* Na2LiTiF6 (space group P2_1/c): ML-HSE06 estimated band gap 3.3 eV
* V4CdF21 (space group Ccce): ML-HSE06 estimated band gap 1.7 eV
* Li6VO5I (space group F-43m): ML-HSE06 estimated band gap 4.1 eV
* LiScRhGa (space group F-43m): ML-HSE06 estimated band gap 0.0 eV